interface between a-Ga0.6Al0.4O1.5 and 4H-SiC / ML-r2SCAN with hybrid band edges (remark: a learned potential made the glass; this method failed a lab check) / electron injection barrier: -0.46 eV
amorphous Al0.6Mg0.4O1.3 on Si / ML-r2SCAN with hybrid band edges (remark: a learned potential made the glass; this method failed a lab check) / electron injection barrier: 1.55 eV